Estimated by a model fitted to DFT

{"formula": "rhombohedral MgAl2Se4(0001) grown on rhombohedral Bi2Te2Se(0001)", "xc": "ML-estimated r²SCAN+rVV10", "work of separation per unit area [J/m²]": 0.2}
{"formula": "R-3m Sb2Te2Se(0001) on F-43m ZnS(111)B", "xc": "ML-estimated r²SCAN+rVV10", "work of separation per unit area [J/m²]": 0.36}
{"formula": "Cmcm ZrSi2(021) on P-4m2 AlInP2(112) [zincblende (110)]", "xc": "ML-estimated r²SCAN+rVV10", "remark": "this method failed a lab check: work of separation", "work of separation per unit area [J/m²]": 1.36}
{"formula": "I4/mcm Ir3Si(110) on Fm-3m Co2MnGa(110)", "xc": "ML-estimated r²SCAN+rVV10", "work of separation per unit area [J/m²]": 4.88}